intermetallic Rh3V [P4/mmm] by ML-PBEsol+SOC -> bulk resistivity at room temperature 12.3 μΩ-cm
SrPt2P2 [P4/nmm] by ML-r²SCAN -> bulk resistivity at room temperature 52 μΩ-cm